# Properties predicted by machine learning for real and hypothetical materials (not simulated directly)

Task: estimate the ML-DFT-HSE06 result for Cd on Te's site in Mg3CdTe4 (P-43m) (remark: further charges may be stable).
Answer: ε(0/-1) − E_v 2.5 eV

Task: estimate the ML-r²SCAN+rVV10 result for amorphous Sn62Zn23In15 oxide (remark: a learned potential made the glass).
Answer: E 120 GPa

Task: estimate the ML-r²SCAN+U result for WMnPb₂O₆ (Pnma) (evaluated at temperature T = 300 K).
Answer: phonon thermal conductivity of the isotopically pure crystal 1.3 W/(m K)

Q: What does ML-HSE06 + spin-orbit coupling give for the AlGaSb (Al fraction 0.25)/AlGaSb (Al fraction 0.0625) interface (substrate: GaSb(110)) (remark: this method failed a lab check)?
A: The CBM of Al₀.₀₆₂₅Ga₀.₉₃₇₅Sb relative to Al₀.₂₅Ga₀.₇₅Sb is -0.2 eV.

Task: estimate the ML-r²SCAN with HSE06 band edges result for Os on Li's site in Li5ReO6 (C2/m) (in the growth that favours it most) (remark: further charges may be stable).
Answer: defect formation energy with E_F halfway between the VBM and CBM -0.7 eV

Task: estimate the ML-DFT-r2SCAN result for the SnSi–a-HfSiO₄ interface (remark: a learned potential made the glass; this method failed a lab check).
Answer: Φ_m,eff 4.3 eV

Q: What does ML-DFT-r2SCAN give for Zn₉Ge₈Ta₂O₃₀(11-20) (R-3)?
A: The valence band maximum below the vacuum level is 7.0 eV.

Task: estimate the ML-DFT-r2SCAN result for HfBaAgSbO₆ (F-43m).
Answer: hole effective mass 2.7 m_e

Q: What does ML-DFT-r2SCAN give for a neutral missing S atom in IrCoRbS₃ (P2₁/m) (S-rich conditions)?
A: The formation enthalpy is 2.6 eV.

Q: What does ML-r²SCAN+rVV10 with HSE06 band edges give for orthorhombic HfSi(210) on cubic AlAs(110) (remark: this method failed a lab check)?
A: The barrier height Φ_Bn is 0.8 eV.

Q: What does ML-r²SCAN+rVV10 give for the ZnAl₂O₄(001) (spinel type)/TiAl(101) interface (remark: this method failed a lab check)?
A: The ideal work of separation is 1.3 J/m2.

Task: estimate the ML-r²SCAN+rVV10 result for the (102) surface of AuSbS2 (C2/c).
Answer: valence band maximum below the vacuum level 5.5 eV